According to ML-r²SCAN, tetragonal InCd2AgS4 (I-42m) has a wavenumber of the highest-lying longitudinal polar phonon of 328 cm-1.
According to ML-r2SCAN+U and r2SCAN+U+rVV10, rhombohedral palladium(IV) oxide (R-3m) has a wavenumber of the highest-lying longitudinal polar phonon of 627 cm-1.
According to ML-r2SCAN+rVV10 and r2SCAN, rhombohedral CoLa2CaO6 (R-3) has a wavenumber of the highest-lying longitudinal polar phonon of 669 cm-1.
According to ML-r2SCAN and r2SCAN+rVV10, monoclinic Tb2Li2Ba2S3O3 (C2) has a wavenumber of the highest-lying longitudinal polar phonon of 611 cm-1.
According to ML-r²SCAN, tetragonal Ca2ScH7 (P41212) has a wavenumber of the highest-lying longitudinal polar phonon of 1353 cm-1.
At the ML-r²SCAN level, monoclinic W3Mo2Cr2Ti3O24 (P21) shows a wavenumber of the highest-lying longitudinal polar phonon of 1031 cm-1.
According to ML-r²SCAN, monoclinic CdAg2S2 (P21) has a wavenumber of the highest-lying longitudinal polar phonon of 319 cm-1.
According to ML-r2SCAN+rVV10 and r2SCAN, cubic BiCaSe2F (F-43m) has a wavenumber of the highest-lying longitudinal polar phonon of 358 cm-1.
At the ML-r²SCAN level, tetragonal Ni6Ga2In3Zr6Sb5 (I-42d) shows a wavenumber of the highest-lying longitudinal polar phonon of 258 cm-1.
According to ML-r2SCAN and r2SCAN+rVV10, monoclinic LiGeBi3O6 (C2) has a wavenumber of the highest-lying longitudinal polar phonon of 744 cm-1.
At the ML-r2SCAN and r2SCAN+rVV10 level, orthorhombic ordered Ga0.5Al0.5AsS4 (P222) shows a wavenumber of the highest-lying longitudinal polar phonon of 498 cm-1.
According to ML-r2SCAN+rVV10 and r2SCAN, hexagonal W3Se4S2 (P-6m2) has a wavenumber of the highest-lying longitudinal polar phonon of 424 cm-1.
At the ML-r2SCAN+rVV10 and r2SCAN level, Sr4SbNSe (Cmcm) shows a wavenumber of the highest-lying longitudinal polar phonon of 408 cm-1.
At the ML-r2SCAN+rVV10 and r2SCAN level, orthorhombic CuLaBaOS2 (Cmcm) shows a wavenumber of the highest-lying longitudinal polar phonon of 481 cm-1.
According to ML-r2SCAN and r2SCAN+rVV10, triclinic AlInZnTe2Se2 (P1) has a wavenumber of the highest-lying longitudinal polar phonon of 361 cm-1.
According to ML-r²SCAN, ferroelectric caesium dihydrogen phosphate has a wavenumber of the highest-lying longitudinal polar phonon of 3018 cm-1.
At the ML-r²SCAN level, trigonal ordered AgIn0.5Al0.5O2 (P-3m1) shows a wavenumber of the highest-lying longitudinal polar phonon of 726 cm-1.
At the ML-r2SCAN+rVV10 and r2SCAN level, triclinic GaAlZnTe3O (P1) shows a wavenumber of the highest-lying longitudinal polar phonon of 654 cm-1.
At the ML-r2SCAN+U+rVV10 and HSE06 level, monoclinic Cr2Al2Rb3Cl4F9 (P21/c) shows a wavenumber of the highest-lying longitudinal polar phonon of 741 cm-1.
According to ML-r²SCAN, tetragonal InCo2Ti2Sb (I-42d) has a wavenumber of the highest-lying longitudinal polar phonon of 317 cm-1.
At the ML-r2SCAN and r2SCAN+rVV10 level, rhombohedral Al3Ba3As5 (R-3c) shows a wavenumber of the highest-lying longitudinal polar phonon of 396 cm-1.
According to ML-r²SCAN, hexagonal TiSc4O8 (P-6) has a wavenumber of the highest-lying longitudinal polar phonon of 786 cm-1.
At the ML-r²SCAN level, tetragonal Ge3TeS2O3 (P-4m2) shows a wavenumber of the highest-lying longitudinal polar phonon of 858 cm-1.
At the ML-r2SCAN and r2SCAN+rVV10 level, LaTc2AsP10 (P21/m) shows a wavenumber of the highest-lying longitudinal polar phonon of 494 cm-1.